Machine-learning estimates, not calculations

| Formula | Symmetry | System | Theory | Remark | (0/−) charge transition level below the CBM [eV] |
|---|---|---|---|---|---|
| monoclinic zirconium oxide | P2_1/c, no. 14 | Sr_Zr-Mo_Zr pair | ML-predicted HSE06 hybrid DFT | shallow levels aren't counted | 2.04 |